These calculated values have been blurred a little, so none is exact.

The predicted segregation energy (from the interior of GaSb) for the InAs/GaSb(001) heterojunction with an interfacial Ge_Ga defect (1.33×10¹⁴ per cm²), using approximate r2SCAN meta-GGA, is about 0.01 eV.
In the approximate r2SCAN meta-GGA description of the F interstitial at the interface between Si₀.₇₅Ge₀.₂₅ and the Si(110) substrate (1.19×10¹⁴ per cm²) (remark: the alloy is an ordered stand-in), the segregation energy (from the interior of Si) is -0.14 eV.
For a system consisting of the Cl interstitial at the interface between Si₀.₇₅Ge₀.₂₅ and the Si(110) substrate (1.19×10¹⁴ per cm²) (remark: the alloy is an ordered stand-in), the approximate r2SCAN meta-GGA segregation energy (from the interior of Si0.75Ge0.25) is about -0.05 eV.
Next is Al incorporated on Ga or In sites at the In₀.₅Ga₀.₅As/InP(001) heterojunction interface (1.43×10¹⁴ per cm²), where approximate HSE06 hybrid DFT puts the segregation energy (from the interior of In0.5Ga0.5As) at -0.08 eV.
Applied to the Si₀.₇₅Ge₀.₂₅/Si(001) heterostructure with an interfacial Ge or Si atom replaced by Sb (0.84×10¹⁴ per cm²) (remark: the alloy is an ordered stand-in), approximate r2SCAN meta-GGA gives the segregation energy (from the interior of Si) as about -0.09 eV.
When the Si₀.₇₅Ge₀.₂₅/Si(110) heterostructure with an interfacial Ge or Si atom replaced by Sb (1.19×10¹⁴ per cm²) (remark: the alloy is an ordered stand-in) is treated with approximate r2SCAN meta-GGA, the segregation energy (from the interior of Si0.75Ge0.25) is 0.1 eV.
System: Ge incorporated on Al or Ga sites at the AlAs/GaAs(001) heterojunction interface (0.78×10¹⁴ per cm²); functional: approximate r2SCAN meta-GGA; segregation energy (from the interior of GaAs): 0.10 eV.
Our approximate HSE06 hybrid DFT estimate of the segregation energy (from the interior of Al0.25Ga0.75N) for the Al₀.₂₅Ga₀.₇₅N/GaN(0001) heterojunction with an interfacial O_N defect (2.85×10¹⁴ per cm²) is about 0.00 eV.
We report the approximate r2SCAN meta-GGA segregation energy (from the interior of Si) for the Cl interstitial at the interface between Si₀.₅Ge₀.₅ and the Si(110) substrate (0.6×10¹⁴ per cm²) (remark: the alloy is an ordered stand-in) as about -0.3 eV.
Based on approximate HSE06 hybrid DFT, the segregation energy (from the interior of Ge) for the Ge/Si(110) heterojunction with Na incorporated interstitially at the interface (1.59×10¹⁴ per cm²) is estimated at about 0.00 eV.
